Task: estimate the ML-PBEsol with spin–orbit coupling result for ScSb₄S₅ [R3m].
Answer: electron-phonon resistivity at 300 K 76 micro-ohm cm

Q: What does ML-r²SCAN+rVV10 give for the (310) Ti₃Rh surface [Pm3̄n]?
A: The work function Φ is 3.90 eV.

Q: What does ML-r2SCAN meta-GGA give for caesium iodate [R3m]?
A: The effective mass (holes) is 1.09 m_0.

Q: What does ML-r²SCAN+rVV10 give for amorphous Sb81Al13Ge6 oxide (remark: a learned potential made the glass)?
A: The formation energy per atom (E_form) is -1.63 eV/atom.